Approximate values from a learned model for materials that may not exist:

Formula, Space group, Case, Functional, E_vac − E_CBM [eV]
tetragonal Al₂Te₅ (310) surface, "I4/m, No. 87", from the bulk band edges, ML-HSE06, 3.85
Ba3CaNb2O9, P63/m, "(0001) surface, from the bulk band edges", ML-HSE06, -0.79